Approximate values from a learned model.

K3PuBi3Se2S6 (C2) was studied in ML-r2SCAN+rVV10, where its electron effective mass equals 17.1 m0.